Output of a DFT surrogate for materials that may not exist

formula; method; remark; per-atom formation energy [eV/atom]
Se₅₆S₂₆As₁₃Sb₅ glass; ML-r²SCAN+D3; a learned potential made the glass; 0.0
MgO/Ta₂O₅-doped SiO₂ glass (7.2 mol% MgO and 3.1 mol% Ta₂O₅); ML-DFT-r2SCAN; a learned potential made the glass; -2.9
amorphous Sb43Si9Te48; ML-r²SCAN+D3; a learned potential made the glass; 0.0
amorphous Al94Cr6 oxynitride with 10% N; ML-DFT-r2SCAN; a learned potential made the glass; -2.9
Si₀.₇₆Sr₀.₂Y₀.₀₄O₀.₈₉N₀.₅₉ glass; ML-DFT-r2SCAN; a learned potential made the glass; -2.2
Te₄₆Se₂₇Ge₂₀As₇ glass; ML-r²SCAN+D3; a learned potential made the glass; 0.0
Si₀.₇₇Sc₀.₂₃O₁.₁₉N₀.₄₆ glass; ML-DFT-r2SCAN; a learned potential made the glass; -2.5
As₄₂S₃₁Si₁₇Te₁₀ glass; ML-r²SCAN+D3; a learned potential made the glass; -0.2
Te₅₆Si₃₀Se₁₄ glass; ML-r²SCAN+D3; a learned potential made the glass; -0.1
Se₇₄Sb₁₆Si₁₀ glass; ML-r²SCAN+D3; a learned potential made the glass; -0.2
amorphous Si80Mg20 oxynitride with 14% N; ML-DFT-r2SCAN; a learned potential made the glass; -2.6
Ge₃₂Se₃₁Sb₂₉Si₈ glass; ML-r²SCAN+D3; a learned potential made the glass; 0.0
Te₆₉As₃₁ glass; ML-r²SCAN+D3; a learned potential made the glass; 0.1
amorphous Sb21Ge31S48; ML-r²SCAN+D3; a learned potential made the glass; -0.1
amorphous As20Ge21Sb11Te40Se8; ML-r²SCAN+D3; a learned potential made the glass; 0.0
Te₅₀As₂₄Si₁₄Ge₁₂ glass; ML-r²SCAN+D3; a learned potential made the glass; 0.1
Si₀.₅₅La₀.₂₃Al₀.₂₂O₀.₉₄N₀.₅₅ glass; ML-DFT-r2SCAN; a learned potential made the glass; -2.4
Y₀.₄₄Si₀.₄₃Al₀.₁₃O₁.₁N₀.₄₁ glass; ML-DFT-r2SCAN; a learned potential made the glass; -2.8
amorphous Ga47Sc29Y24 oxide; ML-DFT-r2SCAN; a learned potential made the glass; -3.0
Sb₅₆Si₂₄As₂₀ glass; ML-r²SCAN+D3; a learned potential made the glass; 0.0
Si₀.₄₈Mg₀.₂₈Ta₀.₂₄O₁.₄₃N₀.₂₇ glass; ML-DFT-r2SCAN; a learned potential made the glass; -2.6
amorphous Si51Y43Al6 oxynitride with 12% N; ML-DFT-r2SCAN; a learned potential made the glass; -3.1
amorphous As84Al13Mg3 oxide; ML-DFT-r2SCAN; a learned potential made the glass; -2.0
amorphous Ge16Ga8S76; ML-r²SCAN+D3; a learned potential made the glass; -0.2